None of the values below was calculated or measured; each is a machine-learned estimate of what the named method would yield. Some random noise has been added.

The surrogate r2SCAN meta-GGA data give the relaxed work of separation (impurity left on the energetically preferred surface) for the RuAl (110)/VC (001) interface with magnesium at a coverage of 0.83 ML (remark: not checked against measurements) as 2.2 J/m².
The predicted binding energy (positive if they attract) (between neutral defects) for the Cu_i-Sn_Si complex in zincblende Si0.5Ge0.5 (alloy with ordered site occupancy), using surrogate HSE06 hybrid DFT, is 0.30 eV.
[surrogate HSE06 hybrid DFT] The binding energy (positive if they attract) (between neutral defects) for the complex formed by interstitial carbon and interstitial hydrogen in gallium antimonide-I is 2.9 eV.
At the surrogate HSE06 hybrid DFT level, the neutral binding energy (referenced to the two isolated neutral defects, positive if pairing is favoured) for the lithium adatom immediately neighbouring the yttrium-on-Mo substitution in MoS2 monolayer is 2.0 eV.
Surrogate r2SCAN meta-GGA predicts the relaxed film-substrate work of separation for an interface holding a sheet density of 3.5e14 phosphorus atoms per cm² between Mo (110) and Mo2C (101) (remark: not checked against measurements) to be 3.5 J/m².
The binding energy (neutral defects, isolated defects minus complex) obtained with surrogate HSE06 hybrid DFT for the complex formed by molybdenum at the gallium position and the lithium interstitial in 3C-GaP is 0.6 eV.
Entry for K (110) in contact with YB6 (111) across an interface containing 4.8e14 chlorine atoms per square centimetre (remark: this method has passed no lab check, and failed one on pairs that react): surrogate r²SCAN+rVV10 relaxed adhesion energy (work per area to split the interface, minimized over which surface keeps the impurity) = about 0.90 J/m².
The entry for a substitutional Al impurity next to a substitutional Ca impurity in elemental silicon (Si) records the surrogate HSE06 hybrid DFT binding energy (neutral defects, positive if bound) as 1.3 eV.
Applied to a nearest-neighbor Ru_Al–Te_N pair in wurtzite aluminium nitride, surrogate HSE06 hybrid DFT gives the pairing energy (neutral pair from neutral constituents, positive = bound) as 2.6 eV.
In this work, the total binding energy (neutral cluster relative to all its separate neutral parts, positive if bound) for a vacancy with three Zn and one Mg on neighbouring lattice sites in diamond-cubic Ge (Fd-3m) at the surrogate HSE06 hybrid DFT level is about 3.6 eV.
